ML estimates for real and hypothetical materials:

[ML-r2SCAN with HSE06 band edges] CdTe(001) covered by VNi₂ (remark: this method failed a lab check): electron barrier = 0.50 eV
[ML-r2SCAN with HSE06 band edges] 4H-SiC(0001) covered by VP (remark: this method failed a lab check): electron barrier = 1.02 eV
[ML-r2SCAN with HSE06 band edges] O-terminated diamond(100) covered by ScIr (remark: this method failed a lab check): electron barrier = 4.08 eV
[ML-r2SCAN with HSE06 band edges] InGaAs₂(110) covered by WIr₃ (remark: this method failed a lab check): electron barrier = -0.20 eV
[ML-r2SCAN with HSE06 band edges] 3C-SiC(100) covered by ScSn₂ (remark: this method failed a lab check): electron barrier = 0.24 eV
[ML-r2SCAN with HSE06 band edges] CdZnTe₂(110) covered by ZrOs₂ (remark: this method failed a lab check): electron barrier = 0.36 eV
[ML-r2SCAN with HSE06 band edges] Ga₂AsP(001) covered by Mg₂La (remark: this method failed a lab check): electron barrier = 0.76 eV
[ML-r2SCAN with HSE06 band edges] β-Ga₂O₃(100) covered by Ti₅Si₃ (remark: this method failed a lab check): electron barrier = 0.14 eV